Calculated results with some random noise added

compound; space group; system; functional; remark; result
o-hafnium oxide; Pca2₁, orthorhombic; N–vacancy complex (N_O–V_O); approximate HSE06; "N_O–v_O(+5) may not be converged; a level of N_O–v_O may be missing"; transition level (+5/+3) above Ev 1.07 eV
zinc-blende indium phosphide; -; Zn–vacancy complex (Zn_In–V_P); approximate HSE06; -; Eb (Fermi energy at the valence band edge, energy cost of separating the pair) 1.42 eV
alumina (Al₂O₃); C2/m, monoclinic; diffusion of interstitial H, θ-phase, -1 charge state; approximate r2SCAN; -; migration energy along [0 1 0] 1.1 eV
hafnon (hafnium silicate); -; Ti–vacancy complex (Ti_Hf–V_O); approximate HSE06; -; Eb (Fermi energy at the valence band edge, energy cost of separating the pair) 0.82 eV
gallium antimonide (GaSb); F4̄3m, cubic; vacancy-assisted diffusion of substitutional Zn on Ga sites, zinc-blende, -4 charge state; approximate HSE06; The guest and the vacancy have formal charges of one sign, so they may repel, and be kept together only by the definition; migration barrier in all three dimensions 1.75 eV
bixbyite indium oxide; -; Zn–vacancy complex (Zn_In–V_O); approximate HSE06; -; Eb ((Zn_In–V_O)⁺¹ formed from Zn_In⁻¹ + V_O⁺², energy cost of separating the pair) 1.84 eV
zinc-blende AlAs; F-43m; Be on Al's site next to O on As's site; approximate HSE06; -; Eb (Fermi energy at the valence band edge, energy cost of separating the pair) 1.1 eV
tetragonal germanium dioxide; -; Al–N complex (Al_Ge–N_O); approximate HSE06; -; Eb ((Al_Ge–N_O)⁻¹ formed from Al_Ge⁻¹ + N_O⁰, energy cost of separating the pair) -0.17 eV
wurtzite gallium nitride; P6₃mc, hexagonal; Be–Ca complex (Be_Ga–Ca_Ga); approximate HSE06; -; acceptor level (0/−1) above Ev 0.52 eV
A-lanthanum oxide; -; Al–H complex (Al_La–Hᵢ); approximate HSE06; -; transition level (+1/−1) above Ev 3.42 eV
β-Ga2O3; C2/m; Hf on Ga's site next to Sn on Ga's site; approximate HSE06; at or just beyond a band edge in HSE06; transition level (+2/0) above Ev 4.54 eV
HfZrO4; Pc; Be migration by the interstitial mechanism, ordered ferroelectric, charge +2; approximate HSE06; -; migration energy along [1 0 0] 0.68 eV
carbon (C); Fd3̄m, cubic; Al–Be complex (Al_C–Be_C); approximate HSE06; -; Eb (Fermi energy at mid-gap, energy cost of separating the pair) 2.91 eV
zirconium silicate (ZrSiO₄); I4₁/amd, tetragonal; P–H complex (P_Si–Hᵢ); approximate HSE06; -; Eb ((P_Si–Hᵢ)⁻² formed from P_Si⁻¹ + Hᵢ⁻¹, energy cost of separating the pair) 0.28 eV
cubic yttrium oxide; Ia3̄, cubic; Al–N complex (Al_Y–N_O); approximate HSE06; -; transition level (+2/0) below Ec 2.89 eV
cubic cadmium telluride; -; Na–P complex (Na_Cd–P_Te); approximate HSE06; "the host may rearrange around Na_Cd–P_Te(0); a lower state of Na_Cd–P_Te(0) may be missing"; Eb (neutral pair from neutral constituents, energy cost of separating the pair) 1.09 eV
zinc-blende Si₀.₅Ge₀.₅; F4̄3m, cubic; As–Sn complex (As_Si–Sn_Ge), an ordered alloy; approximate HSE06; "As_Si–Sn_Ge(+1) can rearrange into a lower defect; Sn_Ge(0) can rearrange into a lower defect"; Eb (neutral pair from neutral constituents, energy cost of separating the pair) 0.14 eV
wurtzite aluminum nitride; -; Ga–Ti complex (Ga_Al–Ti_Al); approximate HSE06; -; donor level (+1/0) below Ec 2.3 eV
monoclinic ZrO2; P21/c; Cl on O's site next to F on O's site; approximate HSE06; -; double donor level (+2/+1) below Ec 0.18 eV
diamond cubic silicon; -; C–In complex (C_Si–In_Si); approximate HSE06; -; Eb (Fermi energy at the valence band edge, energy cost of separating the pair) 1.26 eV
2H-tungsten diselenide; -; Re on the W site; approximate HSE06; the donor level of Re_W is probably too deep; acceptor level (0/−1) above Ev 0.98 eV
zinc-blende GaAs; F-43m; As on Ga's site next to a vacancy of Ga; approximate HSE06; "As_Ga–v_Ga can rearrange into a lower defect; v_Ga can rearrange into a lower defect"; Eb (neutral pair from neutral constituents, energy cost of separating the pair) 1.35 eV
4H-SiC; P63mc; Be on Si's site next to Cl on C's site; approximate HSE06; -; acceptor level (0/−1) above Ev 2.52 eV
α-SnO; P4/nmm; N on O's site next to Na on Sn's site; approximate HSE06; -; Eb (Fermi energy at mid-gap, energy cost of separating the pair) -0.55 eV
β-silicon nitride; P6₃/m, hexagonal; B–C complex (B_Si–C_Si); approximate HSE06; -; donor level (+1/0) above Ev 0.44 eV
α-quartz silica; P3₂21, trigonal; vacancy–H complex (V_Si–Hᵢ); approximate HSE06; "v_Si–H_i(-3) may not be converged; the host may rearrange around v_Si(-2)"; Eb ((V_Si–Hᵢ)⁻³ formed from V_Si⁻² + Hᵢ⁻¹, energy cost of separating the pair) 5.44 eV
anatase TiO2; I41/amd; Al on Ti's site next to Y on Ti's site; approximate HSE06; "the host may rearrange around Al_Ti–Y_Ti(+1); a lower state of Al_Ti–Y_Ti(+1) may be missing; the host may rearrange around Y_Ti(+1)"; Eb ((Al_Ti–Y_Ti)⁺¹ formed from Al_Ti⁰ + Y_Ti⁺¹, energy cost of separating the pair) 0.75 eV